Estimates for ideal, clean interfaces

C2/m CuAl (11-2) covered by P63/mmc Hf (0001) by ML-r²SCAN+rVV10 -> work of separation 3.6 J m⁻²
P63/mmc MnAs (10-10) covered by R-3m Y2C (0001) by ML-r²SCAN+rVV10 -> work of separation 2.3 J m⁻²